HgTi5B8 (space group No. 187) | ML-GGA-PBEsol | electrical resistivity at 300 K: 13.6 μΩ cm